Estimated by a model fitted to DFT

{"formula": "NbIr3(111)/AgBr(100) interface", "xc": "surrogate r2SCAN+rVV10", "remark": "this method failed a lab check: work of separation", "interface separation energy [J/m2]": 1.51}
{"formula": "LaZn(100)/HfMo2(100) interface", "xc": "surrogate r2SCAN+rVV10", "interface separation energy [J/m2]": 3.53}
{"formula": "PdGa(111)/TiB2(0001) interface", "xc": "surrogate r2SCAN+rVV10", "interface separation energy [J/m2]": 4.26}
{"formula": "VTc(110)/MgPd(110) interface", "xc": "surrogate r2SCAN+rVV10", "interface separation energy [J/m2]": 3.9}